Crystal; Space group; Method; Shear modulus [GPa]
copper indium tantalum oxide Cu3In2TaO6; C2/m; ML-r2SCAN; 35
neodymium zinc sulfide Nd5ZnS4; C2; ML-r2SCAN; 42
B6 Fe1; R-3m; ML-r2SCAN; 187
As1 Mn2 P1; C2/c; ML-r2SCAN; 55